A fitted model's guesses for real and hypothetical materials (not calculations).

Crystal  Symmetry  System  Functional  Remark  Result
MnAg$_{2}$SbTe$_{8}$Au$_{4}$  C2  -  ML-r²SCAN  without LO-TO splitting  maximum zone-center phonon frequency (no LO-TO splitting) 189 cm⁻¹
Ir7P15TaMoO48  P1  -  ML-HSE  -  predicted band gap E$_{g}$ 1.9 eV
Ga$_{3}$Si$_{4}$RhI$_{2}$O$_{13}$  C2/m  -  ML-HSE  -  predicted band gap E$_{g}$ 3.1 eV
Fe$_{9}$Te$_{9}$Se$_{22}$O$_{11}$  Pn$\bar{3}$  Te–Fe antisite pair, charge: 0  ML-r²SCAN  -  formation energy of a close antisite pair 2.0 eV
CdP2  P43212  Te on P's site  ML-r²SCAN with HSE06 band edges  further charges may be stable  ε(0/+) − E$_{v}$ 1.6 eV
amorphous GeAsSbSe (atomic ratio Ge:As:Sb:Se = 9:9:6:76)  -  -  ML-r²SCAN+rVV10  a learned potential made the glass  density 4.4 g/cm^3
Na2Mg3Si2  R3m  -  ML-r²SCAN+rVV10  -  shear elastic modulus 27 GPa
InPSe3S  R-3m, No. 166  -  ML-r²SCAN+rVV10  -  effective hole mass 1.0 m_0
Li3YBr6  P-31c  -  ML-r²SCAN  -  isotopically pure average lattice thermal conductivity at 300 K (r2SCAN, BTE) 0.6 W m⁻¹ K⁻¹
ZnBeTe$_{2}$O$_{8}$  C2/c  -  ML-HSE  -  low-frequency dielectric constant 12
amorphous GaGeSe (atomic ratio Ga:Ge:Se = 20:26:54)  -  -  ML-r²SCAN+D3  a learned potential made the glass  predicted band gap excluding tail states 1.8 eV
Ba$_{3}$Bi$_{6}$Te$_{8}$Pt$_{7}$  P2$_{1}$/m  -  ML-r²SCAN  -  predicted band gap E$_{g}$ 0.0 eV
Ag(111) on top of CaZrO$_{3}$(001)  -  -  ML-r²SCAN+rVV10 with HSE06 band edges  -  n-type barrier height 2.1 eV
Co$_{3}$TiP$_{4}$O$_{16}$  Pm  -  ML-r²SCAN+U  -  predicted band gap E$_{g}$ 0.9 eV
amorphous Si$_{22.9}$Zn$_{7.4}$B$_{6.6}$O$_{63.1}$  -  -  ML-r²SCAN+rVV10  a learned potential made the glass  density 2.6 g/cm^3
junction between In$_{0.3125}$Al$_{0.625}$Ga$_{0.0625}$As$_{0.0625}$P$_{0.9375}$ and InGaP (In content 37.5%) on GaAs$_{0.6875}$P$_{0.3125}$(110)  -  -  ML-HSE06 with spin–orbit coupling  this method failed a lab check  valence band offset of In$_{0.3125}$Al$_{0.625}$Ga$_{0.0625}$As$_{0.0625}$P$_{0.9375}$ with respect to In$_{0.375}$Ga$_{0.625}$P -0.3 eV
Zn$_{8}$Zr$_{9}$O$_{7}$  Cm  -  ML-r²SCAN  -  ħω_p 2.3 eV
Pd(111) on SnO(001) (litharge structure)  -  -  ML-r²SCAN+rVV10 with HSE06 band edges  -  n-type barrier height -0.1 eV
RhInVSc  P4/mmm  -  ML-r²SCAN  -  shear elastic modulus 54 GPa
amorphous Sc0.7Al0.3O0.91N0.39 on Si3Ge  -  -  ML-r²SCAN with hybrid band edges  a learned potential made the glass; this method failed a lab check  electron injection barrier 1.5 eV
junction between In$_{0.375}$Al$_{0.1875}$Ga$_{0.4375}$As$_{0.5625}$Sb$_{0.4375}$ and In$_{0.125}$Ga$_{0.875}$As$_{0.625}$Sb$_{0.375}$ on InP(001)  -  -  ML-HSE06 with spin–orbit coupling  this method failed a lab check  conduction band offset of In$_{0.125}$Ga$_{0.875}$As$_{0.625}$Sb$_{0.375}$ with respect to In$_{0.375}$Al$_{0.1875}$Ga$_{0.4375}$As$_{0.5625}$Sb$_{0.4375}$ -0.2 eV
Ti$_{4}$Sc$_{5}$Ca$_{6}$O$_{15}$  Pmmn  -  ML-r²SCAN  -  bulk modulus 147 GPa
amorphous S45Si23Te32  -  -  ML-r²SCAN  a learned potential made the glass  ε$_{s}$ 9
amorphous Si$_{18}$Bi$_{10.7}$Pb$_{9.6}$O$_{61.7}$  -  -  ML-r²SCAN+rVV10  a learned potential made the glass  formation energy per atom (E$_{form}$) -2.2 eV per atom